Surrogate-model predictions

Crystal	Symmetry	Case	Method	Remark	Result
4H-SiC	-	nearest-neighbor pair of fluorine replacing a carbon atom and fluorine in place of one carbon atom	ML-HSE06	shallow levels aren't counted	0/-1 ionization level above the VBM 3.11 eV
monoclinic HfO2	P21/c	Sc on Hf's site next to Ta on Hf's site	ML-estimated HSE06	shallow levels aren't counted	(+1/0) level measured from the valence band maximum 0.34 eV
α-Al2O3	R-3c	beryllium atom occupying an aluminum site next to a S_O substitution	estimated HSE06	-	binding energy (attraction positive) for Be_Al(+1) + S_O(+2) → Be_Al–S_O(+3) 3.36 eV
wurtzite GaN	-	Y on Ga's site next to interstitial Na	ML-estimated HSE06	-	association energy for Y_Ga(0) + Na_i(+1) → Y_Ga–Na_i(+1) 0.12 eV
c-Si	-	interstitial H next to interstitial Li	ML-estimated HSE06	-	binding energy associated with H_i(+1) + Li_i(+1) → H_i–Li_i(+2) -0.31 eV